compound  space group  theory  result
Ga17Na6K12Sb20P3  P2_1  ML-r2SCAN  D_calc 4.26 g/cm3
BiCaRbCl6  P-31c  ML-r2SCAN+rVV10  Debye temperature from the mean phonon frequency 251 K